Estimates, from a fitted model

Columns: ML-estimated fundamental gap [electron volts]; ML-estimated Debye temperature [K]; ML-estimated Hill shear modulus [gigapascals]; ML-estimated thermal conductivity [W/(cm K)]; ML-estimated volume modulus [gigapascals]
Sr2Ti0.8Sn0.2O4 | 3.5 487 73 0.0197 130
Mn0.2Cr0.8Cl | 2.1 235 15.7 0.0186 34
MgH2C2N3Br | 4.8 282 11.2 0.0298 20
Ag0.85Cu0.15SbSe2 | 1.0 176 14.8 0.00454 37
Sb2Pb3S6 | 1.4 180 16.1 0.0079 31
Cu3AsIO4 | 2.0 260 22.9 0.0190 57
Ba0.97Sr0.03La2Te5O14 | 3.8 258 25.4 0.0107 48
Rb4BiIn3Se7 | 1.9 152 11.0 0.00442 21
Er0.89Ca0.11MnO3 | 1.4 473 77 0.0285 180
scandium dioxide (ScO2) | 5.0 685 88 0.113 200
Gd0.34Er0.66VO4 | 3.6 405 49.9 0.063 130
Tl3Ta2AsTe11 | 0.42 128 11.0 0.0052 24
Ga2PdSe4 [I4/m] | 1.5 211 20.0 0.0235 33
GaSnNO4 | 3.1 374 40.0 0.0310 80
Nb0.96Ru0.04O0.89F | 1.0 409 62 0.0479 120
CdSb0.9As0.1O2Br | 3.0 206 18.8 0.0097 42
K0.4Na1.6ZnSe2 [Ibam] | 2.9 227 14.4 0.0115 29
Cs1.96Rb0.04DyCu3Te4 | 1.3 168 16.2 0.0069 29
Nd0.95Pr0.05Ta5O14 | 4.3 332 46.3 0.0214 190
Zn4S3Se | 3.2 321 32.2 0.080 74
Mg0.4Cd1.6ZnAs2 | 0.62 219 24.2 0.0121 58
InP0.76As0.24 [F-43m] | 1.1 285 32.7 0.186 65
Rb1.3K0.7PtI6 | 1.3 107 5.7 0.0053 14
Na2Ta0.05Cr0.95O4 | 2.5 367 18.8 0.0238 39
RbGaCdSe3 | 2.4 171 12.6 0.0089 25
P2PtSe7 | 1.3 171 12.2 0.0287 23
Al0.4In0.6As | 1.3 283 33.5 0.059 67
HfI6Rb2 | 2.6 108 6.3 0.00497 12
HoPbIO2 | 3.2 186 24.3 0.0129 50
CoC2(ON)2 | 3.9 350 20.4 0.0425 37
GeSb2Se4 | 0.72 204 21.5 0.0074 41
Rb2.5K0.5Bi2Br9 | 2.6 125 6.8 0.00263 13